ML estimates for possibly hypothetical materials (not calculations).

Rb5SbCl12O4F6 (#1) by ML-r2SCAN+rVV10 → electron effective mass 6.9 m_0
ScSb3O9 (P21/m), (10-1) surface by ML-RPBE → energy of hydrogen adsorption with the revised Perdew–Burke–Ernzerhof (RPBE) functional -1.18 eV
V5As6P4O35 (#4) by ML-r2SCAN+U → electron effective mass 17.1 m_0
La2Ni3Si6 (#65) by ML-r2SCAN → plasma frequency 3.64 eV